Estimated by a model fitted to DFT

According to surrogate r2SCAN, C_N with a neighbouring V_N carrying total charge 0 in Si2N2O (orthorhombic) has a migration barrier of 4.58 eV.
At the ML-estimated HSE06 level, the +1 state of Pt in interstitial configuration in bulk 2H-WSe2 shows a long-range migration barrier of 1 eV.
At the ML-r2SCAN level, interstitial Zn, q = 0 in Al2O3 (corundum) shows a long-range migration barrier of 1.44 eV.
According to estimated r2SCAN, interstitial carbon diffusion in ZnTe [F-43m] (zinc-blende, charge 0) has a long-range migration barrier of 0.64 eV.